Source of all values: a machine-learned model estimating the named method's output, not calculations or measurements. Some random noise has been added.

With the ML-HSE functional, the binding energy (positive if they attract) (between neutral defects) for the P_O–Ni_i center in bromellite (BeO) works out to 6.8 eV.
Entry for the Fe(Mo)-Ni(Mo) associate in 2H-molybdenum(IV) sulfide (P63/mmc): ML-HSE binding energy for neutral pair from neutral constituents (energy cost of separating the pair) = about 1.12 eV.
ML-HSE puts the binding energy (positive if they attract) (between neutral defects) for a vacancy–Si defect pair (V$_{Zn}$–Si$_{Zn}$) in zinc-blende ZnSe (F$\bar{4}$3m, no. 216) at 3.6 eV.
[ML-HSE] The pairing energy for neutral defects (positive = bound) for a defect pair of Li at an interstitial site and vanadium at the Ga position in alpha-gallium nitride is 0.7 eV.
At the ML-HSE level, the E_bind for neutral defects (energy cost of separating the pair) for a vacancy of P next to interstitial Li in zinc-blende GaP (F-43m) is 1.3 eV.
For Ge on La's site next to interstitial Co in hexagonal La2O3 (P-3m1), ML-HSE gives the E<sub>b</sub> for neutral defects (energy released on pairing) as 2.36 eV.
If ML-HSE is used for the B_Ga–Mg_Ga center in zinc-blende gallium antimonide, the resulting Eb (energy released on pairing) for neutral pair from neutral constituents is 0.62 eV.
In this work, the pair binding energy (neutral pair from neutral constituents, isolated defects minus complex) for the Si$_{Zr}$-Pd$_{Zr}$ complex in baddeleyite (ZrO$_2$) at the ML-HSE level is 1.35 eV.
Note on the complex formed by an interstitial vanadium atom and a Cl dopant on an As site in cubic boron arsenide: E_bind (neutral pair from neutral constituents, energy released on pairing) with ML-HSE is 1.8 eV.
According to ML-HSE, the binding energy (neutral defects, positive if bound) for a pair made of an As dopant on a Se site and a Se-site vacancy (As_Se–V_Se) in 2H-tungsten diselenide (#194) equals 0.4 eV.
Based on ML-HSE, the binding energy E_b (neutral pair from neutral constituents, positive if bound) for the Pt interstitial neighboring the Ta interstitial (Pt(i)–Ta(i)) in cubic cadmium telluride is estimated at 1.9 eV.
Within ML-HSE, the binding energy (positive if they attract) (between neutral defects) for the (Zr(i)–Si(As)) defect complex in zinc-blende AlAs (F-43m) comes to 3.0 eV.
Here the binding energy of the complex (neutral pair from neutral constituents, isolated defects minus complex) for Bi on O's site next to H on O's site in cubic Y2O3 (Ia-3) is given by ML-HSE as about 0.23 eV.
The predicted pairing energy for neutral defects (positive if bound) for Be on Ca's site next to Bi on F's site in CaF2 (Fm-3m), using ML-HSE, is 3.1 eV.
Within ML-HSE, the pairing energy for neutral pair from neutral constituents (positive if bound) for B on Sn's site next to P on O's site in rutile SnO2 (P42/mnm) comes to about 4.90 eV.
Modelling a Ta_i-P_Hf pair in HfZrO4 (Pc, ordered alloy phase) with ML-HSE, one finds that the binding energy (positive if they attract) (between neutral defects) is about 4.3 eV.
In the ML-HSE description of the Bi(Si)-Nb(Si) complex in zinc-blende SiC, the binding energy of the complex (neutral pair from neutral constituents, energy released on pairing) is 0.45 eV.
